Machine-learning estimates, not calculations

According to ML-predicted DFT-HSE06, Zr_{Hf}–Re_{Hf} in monoclinic hafnium oxide (space group P21/c, No. 14) has a binding energy E_b (Fermi level in the middle of the gap, > 0 is attractive) of 0 eV.